Rough figures, taken from calculations and perturbed at random

fluorite-type calcium fluoride [Fm-3m, No. 225], Pt_i migration, charge state 0
functional: approximate r²SCAN
migration barrier (in all three dimensions): 1.41 eV

germanium-I, (S_Ge + S_Ge) complex
functional: approximate HSE06
binding energy (positive if they attract) (between neutral defects): 1.13 eV

diamond cubic silicon [Fd-3m, No. 227], (Pt_Si + Na_i) complex
functional: approximate HSE06
transition level below conduction band (+2/+1): 1.22 eV

rutile stannic oxide [P42/mnm, No. 136], (Nb_Sn + V_O) complex
functional: approximate HSE06
remark: at or just beyond a band edge in HSE06
transition level above valence band (+1/0): 3.19 eV

α-quartz silicon dioxide [P3221, No. 154], (B_Si + F_O) complex
functional: approximate HSE06
remark: B_Si–F_O(-2) has rearranged away from the named sites
binding energy (positive if they attract) (B_Si(-1) + F_O(-1) → B_Si–F_O(-2)): -1.2 eV

zinc-blende gallium(III) arsenide, (B_Ga + Si_Ga) complex
functional: approximate HSE06
binding energy (positive if they attract) (Fermi level at the valence band's top): -0.07 eV

hexagonal La2O3 [P-3m1], Al on La's site next to N on O's site
functional: approximate HSE06
remark: the host may rearrange around Al_La–N_O(+7); Al_La–N_O(+7) may not be converged; Al_La–N_O(+5) may not be converged
transition level above valence band (+7/+5): 0.52 eV

monoclinic ZrO2 [P21/c], Ga on Zr's site next to N on O's site
functional: approximate HSE06
binding energy (positive if they attract) (between neutral defects): 2.61 eV

β-gallia [C2/m, No. 12], Ni_i migration, charge state +2, unpaired electrons: 2
functional: approximate r²SCAN
migration barrier (along [0 1 0]): 0.4 eV

monoclinic hafnium dioxide [P21/c, No. 14], (In_Hf + H_i) complex
functional: approximate HSE06
binding energy (positive if they attract) (In_Hf(-1) + H_i(+1) → In_Hf–H_i(0)): -0.02 eV

wurtzite AlN [P63mc], Be on Al's site next to Sc on Al's site
functional: approximate HSE06
transition level above valence band (+1/0): 0.27 eV

α-aluminium oxide, (Ga_Al + Ga_Al) complex
functional: approximate HSE06
binding energy (positive if they attract) (between neutral defects): -0.76 eV

bulk 2H-molybdenum(IV) sulfide [P63/mmc, No. 194], Br_i migration, charge state +1
functional: approximate r²SCAN
remark: The test that the top is a first-order saddle didn't settle
migration barrier (within the (0 0 1) plane): 0.47 eV

3C-silicon carbide [F-43m, No. 216], diffusion of the Te_Si-V_Si complex, charge state +1, unpaired electrons: 1
functional: approximate HSE06
migration barrier (in all three dimensions): 5.95 eV

tetragonal HfSiO4 (hafnium orthosilicate) [I41/amd, No. 141], (N_O + Si_Hf) complex
functional: approximate HSE06
transition level above valence band (+3/+1): 2.14 eV

cubic diamond (carbon), P_C
functional: approximate HSE06
transition level above valence band (+1/0): 5.11 eV